Estimates for ideal, clean interfaces

- CsCl-type TiTc(111) covered by orthorhombic TiSi(001): ML-r²SCAN+rVV10 ideal work of separation (W_sep) 4.3 J/m^2
- P4mm BaTiO3(110) on R-3m AgScO2(0001): ML-r²SCAN+rVV10 ideal work of separation (W_sep) 1.3 J/m^2
- tetragonal NbRu(110) covered by α-Al(111): ML-r²SCAN+rVV10 ideal work of separation (W_sep) 3.9 J/m^2
- tetragonal ZnF2(101) covered by antiferroelectric PbZrO3(011): ML-r²SCAN+rVV10 ideal work of separation (W_sep) 1.2 J/m^2
- Pm-3m YAg(100) on Fm-3m GeTe(100): ML-r²SCAN+rVV10 (remark: this method failed a lab check: work of separation) ideal work of separation (W_sep) 2.7 J/m^2
- Ga(010) on MgB2(10−11) (aluminium diboride structure): ML-r²SCAN+rVV10 (remark: this method has passed no lab check, and failed one on pairs that react) separation work 2 J/m^2
- tetragonal InGaSb2(112) [zincblende (110)] covered by fcc Cu(110): ML-r²SCAN+rVV10 (remark: this method failed a lab check: work of separation) ideal work of separation (W_sep) 2 J/m^2
- P6/mmm LaZn5(0001) on Fm-3m Ag(100): ML-r²SCAN+rVV10 ideal work of separation (W_sep) 2.3 J/m^2
- rhombohedral NiS(10-11) covered by cubic Laves phase MgCu2(111): ML-r²SCAN+rVV10 ideal work of separation (W_sep) 2.2 J/m^2
- orthorhombic CoAsS(120) covered by hexagonal PtSn(10-10): ML-r²SCAN+rVV10 (remark: this method failed a lab check: work of separation) ideal work of separation (W_sep) 1.2 J/m^2
- rhombohedral NdAlO3(0001) covered by tetragonal GeO2(101): ML-r²SCAN+rVV10 ideal work of separation (W_sep) 1.5 J/m^2
- hexagonal NiAs(10-10) covered by cubic Nb3Ge(110): ML-r²SCAN+rVV10 ideal work of separation (W_sep) 4.4 J/m^2
- hexagonal Be(10-11) covered by hexagonal PdTe(10-10): ML-r²SCAN+rVV10 ideal work of separation (W_sep) 1.7 J/m^2
- cubic GeTe(111) covered by rhombohedral Ga2O3(0001): ML-r²SCAN+rVV10 ideal work of separation (W_sep) 0.7 J/m^2
- hexagonal PbI2(0001) covered by hexagonal Ta2GaC(0001): ML-r²SCAN+rVV10 (remark: this method failed a lab check: work of separation) ideal work of separation (W_sep) 0.7 J/m^2
- monoclinic TaTe2(20-1) covered by cubic RuAl(111): ML-r²SCAN+rVV10 ideal work of separation (W_sep) 1.9 J/m^2
- trigonal Ge2Sb2Te5(0001) covered by hexagonal LaSeF(0001): ML-r²SCAN+rVV10 ideal work of separation (W_sep) 0.3 J/m^2
- orthorhombic Gd3NbO7(100) covered by cubic GaSb(110): ML-r²SCAN+rVV10 ideal work of separation (W_sep) 1 J/m^2
- rhombohedral Ti5Al2C3(0001) covered by hexagonal Ta4AlC3(0001): ML-r²SCAN+rVV10 ideal work of separation (W_sep) 5.2 J/m^2
- I41md NbAs(101) on I4/mmm Pr2O2Te(103): ML-r²SCAN+rVV10 (remark: this method failed a lab check: work of separation) ideal work of separation (W_sep) 1.1 J/m^2
- Pt3Sn(111)/HfGeO4(112) (scheelite structure) interface: ML-r²SCAN+rVV10 (remark: this method failed a lab check: a work of adhesion's change between two substrates) separation work 1.3 J/m^2
- hexagonal Hf(0001) covered by hexagonal MoP(0001): ML-r²SCAN+rVV10 ideal work of separation (W_sep) 5.7 J/m^2
- trigonal SrZn2P2(10-11) covered by orthorhombic TaNi3(001): ML-r²SCAN+rVV10 (remark: this method failed a lab check: work of separation) ideal work of separation (W_sep) 1.9 J/m^2
- rhombohedral NaYS2(0001) covered by tetragonal AgInS2(101): ML-r²SCAN+rVV10 ideal work of separation (W_sep) 0.4 J/m^2
- Cmcm V2B3(111) on Fm-3m LaP(100): ML-r²SCAN+rVV10 (remark: this method failed a lab check: work of separation) ideal work of separation (W_sep) 1.7 J/m^2
- P4/mbm V3B2(100) on Pnma K2SO4(001): ML-r²SCAN+rVV10 (remark: this method failed a lab check: work of separation) ideal work of separation (W_sep) 0.9 J/m^2
- cubic ZnSe(110) covered by trigonal Co2AlSi2(01-11): ML-r²SCAN+rVV10 (remark: this method failed a lab check: work of separation) ideal work of separation (W_sep) 1.3 J/m^2
- Sr(111)/NiSi2(110) (fluorite structure) interface: ML-r²SCAN+rVV10 (remark: this method has passed no lab check, and failed one on pairs that react) separation work 2.1 J/m^2
- cubic Laves phase LuIr2(111) covered by orthorhombic ZrSi(010): ML-r²SCAN+rVV10 ideal work of separation (W_sep) 4.2 J/m^2
- hexagonal Ti3Se4(11-20) covered by tetragonal HfSiS(001): ML-r²SCAN+rVV10 ideal work of separation (W_sep) 0.4 J/m^2
- cubic VFeSb(100) covered by layered hexagonal MgMoN2(10-12): ML-r²SCAN+rVV10 ideal work of separation (W_sep) 2.7 J/m^2
- cubic ScPt3(100) covered by hexagonal ZrB2(11-20): ML-r²SCAN+rVV10 ideal work of separation (W_sep) 4.3 J/m^2